These calculated values have been blurred a little, so none is exact

1. hexagonal La2O3 [P-3m1], Si on La's site next to interstitial O: approximate HSE06 binding energy for E_F pinned at mid-gap 0.88 eV
2. 4H-SiC, complex of B replacing a Si atom and B on the Si site: approximate HSE06 equilibrium binding energy at mid-gap -0.33 eV
3. baddeleyite-type HfO2, complex of La replacing a Hf atom and Sn at a Hf site: approximate HSE06 binding energy of the pair in charge state -1 0.12 eV
4. monoclinic ZrO2, Hf occupying one Zr site as a nearest neighbour of substitutional F on the O site: approximate HSE06 binding energy of the +1 complex -0.43 eV
5. beta-Ga2O3 [C2/m], C on O's site next to interstitial Li: approximate HSE06 binding energy, neutral complex from neutral partners 0.19 eV
6. HfZrO4 [Pc], complex of an empty Zr lattice site and the Si_Hf substitutional defect at nearest-neighbour separation, an ordered alloy: approximate HSE06 (remark: Si_Hf–v_Zr(0) can rearrange into a lower defect; the host may rearrange around Si_Hf–v_Zr(0); Si_Hf–v_Zr can rearrange into a lower defect; v_Zr(0) can rearrange into a lower defect; the host may rearrange around v_Zr(0); v_Zr can rearrange into a lower defect) energy gain upon Si_Hf(0) + v_Zr(0) → Si_Hf–v_Zr(0) 0.81 eV
7. wurtzite ZnO, interstitial H next to interstitial H: approximate HSE06 complex binding energy with E_F at the valence band's top -0.2 eV
8. w-AlN, Zr_Al-V_Al complex: approximate HSE06 (remark: v_Al can rearrange into a lower defect) complex binding energy, Zr_Al(+1) + v_Al(-1) → Zr_Al–v_Al(0) 1.83 eV
9. diamond cubic Si [Fd-3m], nearest-neighbour pair of Al occupying one Si site and B on the Si sublattice: approximate HSE06 fixed-charge binding energy for Al_Si(-1) + B_Si(-1) → Al_Si–B_Si(-2) -0.28 eV
10. beta-Si3N4 [P63/m], substitutional Mg on the Si site and C on the Si sublattice on neighbouring sites: approximate HSE06 (remark: the host may rearrange around C_Si–Mg_Si(+1)) Fermi-level-dependent binding energy at the valence band's top 2.83 eV
11. θ-Al2O3, Hf at an Al site next to substitutional Hf on the Al sublattice: approximate HSE06 fixed-charge binding energy (q = +2) -0.21 eV
12. α-quartz SiO2 [P3221], nearest-neighbour pair of one P atom in place of a host Si atom and B occupying one Si site: approximate HSE06 (remark: the host may rearrange around B_Si–P_Si(-2)) binding energy at E_F = the conduction band's bottom -0.34 eV